Predictions of a model fitted to DFT for materials that may not exist (not first-principles results)

Ru$_4$ZnC$_3$ [No. 47] / ML-r²SCAN / predicted band gap: 0.00 eV
Ca$_2$Zr$_5$Fe$_{34}$Si$_4$Pt$_3$ [No. 115] / ML-r²SCAN / predicted band gap: 0.00 eV